A fitted model's guesses for known or invented materials (not calculations)

Calculations on Ge and Fe on each other's sites in L12 Fe3Ge (charge: 0) with ML-r2SCAN yield a formation energy of a close antisite pair of 1.65 eV. Calculations on As and S on each other's sites in YAsS (Pnma) (charge: 0) with ML-r2SCAN yield a formation energy of a close antisite pair of 2.56 eV. With ML-r2SCAN+U, we obtain for Cr and Al on each other's sites in AlCrO3 (R3c) (charge: 0) a formation energy of a close antisite pair of 0.96 eV. Calculations on P and K on each other's sites in K2NaBP2 (P-1) (charge: 0) with ML-r2SCAN+rVV10 yield a formation energy of a close antisite pair of 3.31 eV. With ML-r2SCAN+rVV10, we obtain for Ge and S on each other's sites in Ge5S6 (R-3m) (charge: 0) a formation energy of a close antisite pair of 1.60 eV. Calculations on In and La on each other's sites in LaInO3 (Pnma) (charge: 0) with ML-r2SCAN yield a formation energy of a close antisite pair of 2.15 eV. Calculations on Ag and Sb on each other's sites in Ti5AgSb3 (P6_3/mcm) (charge: 0) with ML-r2SCAN yield a formation energy of a close antisite pair of 1.27 eV. With ML-r2SCAN+U, we obtain for Cr and B on each other's sites in CrMo2BO6 (Pnma) (charge: 0) a formation energy of a close antisite pair of 2.92 eV. With ML-r2SCAN+rVV10, we obtain for As and P on each other's sites in La6As3P2S (C2/m) (charge: 0) a formation energy of a close antisite pair of -0.01 eV. Calculations on Al and S on each other's sites in GaAlS3 (P31c) (charge: 0) with ML-r2SCAN yield a formation energy of a close antisite pair of 7.09 eV. Calculations on H and O on each other's sites in La3YP2H2O8 (P-1) (charge: 0) with ML-r2SCAN+U yield a formation energy of a close antisite pair of 2.04 eV. With ML-r2SCAN, we obtain for Pt and Ge on each other's sites in Ni4GePt4 (Pmmm) (charge: 0) a formation energy of a close antisite pair of 0.29 eV.